Machine-learning estimates, not calculations

[ML-estimated r²SCAN+rVV10] Al₃Sc(111) on a CeO₂(110) (fluorite type) substrate (remark: this method failed a lab check: a work of adhesion's change between two substrates): work of separation = 2.12 J/m²
[ML-estimated r²SCAN+rVV10] Pd(100) [Fm3̄m] on top of Nb₂AlC(0001) [P6₃/mmc]: work of separation = 5.74 J/m²